All results below come from a machine-learned surrogate that estimates what the named method would give; none is a calculation or measurement. Some random noise has been added.

For one Bi atom in place of a host Si atom at the interface between HfRu and Si(001) (remark: an idealized interface), we find the ML-predicted r2SCAN dopant segregation energy to be -0.77 eV.
ML-predicted HSE06 predicts the neutral-interstitial binding energy for the complex formed when a single F interstitial joins a complex of one vacancy and three In on adjoining lattice sites in silicon to be about 2.29 eV.
Modelling an extra Pt atom between lattice sites immediately neighbouring Bi occupying one P site in GaP (remark: all defects neutral) with ML-predicted HSE06, one finds that the binding energy is 0.4 eV.
Evaluating the neutral binding energy (referenced to the two isolated neutral defects, positive if pairing is favoured) for SiGe, ordered as zinc blende (the real alloy is random) containing Zr occupying one Si site and the Zn_Si substitutional defect as nearest neighbours with ML-predicted HSE06 gives 0.4 eV.
At the ML-predicted HSE06 level, the interstitial-to-cluster binding energy for W at an interstitial site trapped by a single GeV defect in silicon (remark: all defects neutral) is 3.3 eV.
This section concerns the 1NN complex of an extra vanadium atom between lattice sites with one Br atom in place of a host Ge atom in germanium, whose pair binding strength (energy by which the neutral pair lies below its separate neutral constituents) in ML-predicted HSE06 is about 2.33 eV.
As for S on the Si sublattice in the interfacial region of TaPt2/Si(001) (remark: an idealized interface), the solute segregation energy (energy with the dopant at its preferred interface site less that with it in the semiconductor) with ML-predicted r2SCAN comes out at about -2.3 eV.
We report the ML-predicted HSE06 pair binding energy (neutral charge states, negative if unbound) for Si (Fd-3m) with one F atom in place of a host Si atom sitting right next to one In atom in place of a host Si atom as 2.40 eV.
Modelling C containing a vacant C site and F occupying one C site as nearest neighbours with ML-predicted HSE06, one finds that the binding energy (energy released when two neutral defects form a neutral pair) is 5.9 eV.
According to ML-predicted HSE06, the neutral binding energy (referenced to the two isolated neutral defects, positive if pairing is favoured) for a defect pair in SiGe, ordered as zinc blende (the real alloy is random) with Ta on the Ge sublattice next to Re at a site normally held by Si equals 2.3 eV.
If ML-predicted HSE06 is used for the Au_Sr substitutional defect as a nearest neighbour of C on the Ti sublattice in SrTiO3 (I4/mcm), the resulting neutral-pair binding energy (positive when the pair is more stable than its separate neutral parts) is 0.8 eV.
ML-predicted r2SCAN predicts the relaxed work of separation for the Cr(110)/orthorhombic perovskite-type LaScO3(100) interface with a sheet density of 4.4e14 S atoms per cm² (remark: not checked against measurements) to be 0.8 J/m2.
With the ML-predicted HSE06 functional, the association energy (energy released on pairing, with all species neutral) for the F_i defect and one Nb atom in an interstitial position on neighbouring sites in 3C-SiC works out to 2.7 eV.
For the pair dissociation energy (energy needed to split the neutral pair into isolated neutral defects) of a defect pair in silicon with the Zn interstitial next to substitutional N on the Si site, ML-predicted HSE06 yields 2.68 eV.
What does ML-predicted r2SCAN give for the relaxed separation work (lower of the values for leaving the impurity on the film or on the substrate) of Sr(111) bonded to anti-CdI2-type Ta2C(01-11) with 5.0e14 N atoms per square centimetre in between (remark: not checked against measurements)? 1.75 J/m².
